{"compound": "orthorhombic Ag2Sc7Te2", "space_group": "Imm2, orthorhombic", "system": "(100) slab", "method": "ML-BEEF-vdW, on RPBE's structures", "energy of adsorption Ead of hydrogen at the BEEF-vdW level [eV]": -1.07}
{"compound": "orthorhombic Fe4MnSi3", "space_group": "Amm2, orthorhombic", "system": "(100) slab", "method": "an ML model of the study of adsorption in HSE06 (starting from r2SCAN's structures)", "energy of adsorption of CO from the Heyd–Scuseria–Ernzerhof (HSE06) functional [eV]": -1.74}
{"compound": "PdNi3", "space_group": "Pm-3m", "system": "(111) surface", "method": "an ML model of the study of adsorption in HSE06 (starting from r2SCAN's structures)", "energy of adsorption of NH3 from the Heyd–Scuseria–Ernzerhof (HSE06) functional [eV]": -0.80}
{"compound": "DyRhGa", "space_group": "Pnma", "system": "(210) surface", "method": "ML-RPBE", "RPBE adsorption energy of H [eV]": -0.42}
{"compound": "rhombohedral C3N", "space_group": "R-3c, rhombohedral", "system": "(0001) slab", "method": "ML-r2SCAN meta-GGA", "ΔE_N* (r2SCAN) [eV]": 2.08}
{"compound": "tetragonal CoSrGe3", "space_group": "I4mm, tetragonal", "system": "(100) slab", "method": "an ML model of the study of adsorption in HSE06 (starting from r2SCAN's structures)", "energy of adsorption of CO from the Heyd–Scuseria–Ernzerhof (HSE06) functional [eV]": -2.10}
{"compound": "CrIr3", "space_group": "P63/mmc", "system": "(0001) surface", "method": "ML-RPBE", "RPBE adsorption energy of H [eV]": -0.46}
{"compound": "Zn2Ga10Sn", "space_group": "Fmmm", "system": "(111) surface", "method": "ML-r2SCAN meta-GGA", "energy of adsorption of CH3 (r²SCAN meta-GGA) [eV]": 0.79}
{"compound": "monoclinic Ni2CaSi3", "space_group": "C2/m, monoclinic", "system": "(11-1) slab", "method": "ML-RPBE", "RPBE adsorption energy of Cl [eV]": -1.65}
{"compound": "orthorhombic NbMnB3", "space_group": "Cmcm, orthorhombic", "system": "(131) slab", "method": "ML-RPBE", "RPBE adsorption energy of H [eV]": -0.45}
{"compound": "rhombohedral Ir17AlNb2Ta3Sc", "space_group": "R3m, rhombohedral", "system": "(11-20) slab", "method": "ML-RPBE", "CO adsorption energy (RPBE) [eV]": -2.01}
{"compound": "tetragonal RuCuO4", "space_group": "I4_1/a, tetragonal", "system": "(101) slab", "method": "ML-RPBE", "RPBE adsorption energy of H [eV]": -0.86}
{"compound": "tetragonal GaHgTe2", "space_group": "I-42d, tetragonal", "system": "(110) slab", "method": "ML-RPBE", "RPBE adsorption energy of H [eV]": 0.56}
{"compound": "ScLi2O3(O2)", "space_group": "Cmcm", "system": "(010) surface", "method": "an ML model of the study of adsorption in HSE06+D4 (starting from r2SCAN+rVV10's structures)", "adsorption energy E_ads of CO calculated using HSE06 with the D4 dispersion correction [eV]": -0.79}
{"compound": "hexagonal MoCrSe2S2", "space_group": "P-6m2, hexagonal", "system": "(10-11) slab", "method": "an ML model of the study of adsorption in HSE06+D4 (starting from r2SCAN+rVV10's structures)", "adsorption energy ΔE_S calculated with HSE06+D4 [eV]": -0.77}
{"compound": "orthorhombic Cu2Fe3Mn13La", "space_group": "Cmmm, orthorhombic", "system": "(010) slab", "method": "ML-BEEF-vdW, on RPBE's structures", "energy of adsorption Ead of sulfur at the BEEF-vdW level [eV]": -2.75}
{"compound": "orthorhombic Ga2Ir3La3", "space_group": "Cmcm, orthorhombic", "system": "(110) slab", "method": "ML-r2SCAN meta-GGA", "ΔE_S* (r2SCAN) [eV]": -2.88}
{"compound": "cubic Cu6NiCo", "space_group": "Fm-3m, cubic", "system": "(111) slab", "method": "ML-RPBE", "RPBE adsorption energy of H [eV]": -0.32}
{"compound": "Cu3NiAg6Sn6", "space_group": "Cmcm", "system": "(010) surface", "method": "ML-r2SCAN meta-GGA", "ΔE_O* (r2SCAN) [eV]": 1.23}
{"compound": "tetragonal Pd2Ru", "space_group": "I4/mmm, tetragonal", "system": "(112) slab", "method": "ML-RPBE", "OH adsorption energy (RPBE) [eV]": 0.15}
{"compound": "CsRbP2S6", "space_group": "Pmmn", "system": "(001) surface", "method": "ML-RPBE", "RPBE adsorption energy of C [eV]": 4.57}
{"compound": "hexagonal Cr4SiB7W4", "space_group": "P6_3/mmc, hexagonal", "system": "(21-30) slab", "method": "an ML model of the study of adsorption in HSE06+D4 (starting from r2SCAN+rVV10's structures)", "adsorption energy ΔE_O calculated with HSE06+D4 [eV]": -1.48}
{"compound": "WFeNi14", "space_group": "I4/m", "system": "(210) surface", "method": "an ML model of the study of adsorption in HSE06 (starting from r2SCAN's structures)", "hybrid-DFT (HSE06) adsorption energy for *H [eV]": -0.85}
{"compound": "trigonal ScYCa4N4", "space_group": "P-3m1, trigonal", "system": "(0001) slab", "method": "an ML model of the study of adsorption in HSE06+D4 (starting from r2SCAN's structures)", "adsorption energy ΔE_O calculated with HSE06+D4 [eV]": -2.16}